Estimates, from a fitted model

# ML-estimated thermal expansion coefficient [10⁻⁶/K]; ML-estimated Debye temperature θ_D [K]; ML-estimated enthalpy of formation [eV/atom]
Mg3.49Y0.0025Gd0.0075Sb2 is 23.1, 232, -0.47
Ag1 Ho1 Li2 Sn2 Sr1 is 18.3, 252, -0.59
Ge2 Se7 Yb2 is 10.8, 190, -1.1
Mg0.4Zr0.6 is 11.5, 311, -0.06
Sn0.11Ge0.89Se is 14.3, 212, -0.29
Y0.7As0.3 is 11.8, 294, -1.1
Pd0.8Ni0.2 is 13.2, 300, -0.03
H1 O2 Y1 is 10.5, 473, -2.9
Ce2 Lu2 O7 is 8.9, 404, -3.8
P6 Pb1 Te10 is 17.4, 175, -0.02
Cu3 Hf1 is 12.9, 287, -0.17
Zn1.36Ni0.64 is 16.9, 350, -0.23
B1 Ga3 O6 is 6.7, 567, -2.4
Co3 Ge5 Mg7 O20 is 8.8, 592, -2.4
Co0.77Mn0.23 is 10.6, 449, -0.10
Bi2 O5 S1 (Aem2) is 13.2, 245, -1.4